# Values estimated by a neural network for real and hypothetical materials (not simulated directly)

Cs2KTlPb4F12 [Amm2]
functional: ML-r²SCAN shifted to the HSE06 gap
long-wavelength refractive index: 1.7